# Approximate values from a learned model

ML-r2SCANh run on Pd1 S2 Sr1 (space group Cmcm), neutral vacant S site, at the S-rich extreme finished: formation energy = 2.23 eV
ML-r2SCAN+rVV10 run on La3 O4 (space group I-43d), neutral vacant O site, at the O-rich extreme finished: formation energy = 6.27 eV
ML-r2SCAN+rVV10 run on Br6 Cs2 Na1 Sb1 (space group Fm-3m), neutral vacant Br site, at the Br-rich extreme finished: formation energy = 2.63 eV
ML-DFT (r2SCAN) run on Au2 Sn1 Sr3 (space group P4/mmm), neutral vacant Sn site, at the Sn-rich extreme finished: formation energy = 1.30 eV
ML-DFT (r2SCAN) run on Fe1 In1 (space group P2₁3), neutral vacant Fe site, at the Fe-rich extreme finished: formation energy = 0.11 eV
ML-DFT (r2SCAN) run on Si6BN3 (space group P21/m), neutral N vacancy, N-rich finished: formation energy = 4.55 eV
ML-r2SCAN+U run on Cd7 Si1 Te12 (space group Im-3), neutral vacant Cd site, at the Cd-rich extreme finished: formation energy = 1.79 eV
ML-DFT (r2SCAN) run on Ca1 Cu1 Ge3 Sr1 (space group Fmmm), neutral vacant Ge site, at the Ge-rich extreme finished: formation energy = 1.97 eV